Surrogate-model predictions

At the surrogate HSE06 level, the Lu–Na complex (Lu_Hf–Na_i) in monoclinic hafnium(IV) oxide (No. 14) shows a binding energy (positive if they attract) (Lu_Hf(0) + Na_i(+1) → Lu_Hf–Na_i(+1)) of 0.13 eV. According to ML-estimated HSE06, the P–Y complex (P_Si–Y_C) in 4H-carborundum (No. 186) has a binding energy (positive if they attract) (Fermi level at the conduction band's bottom) of 1.53 eV.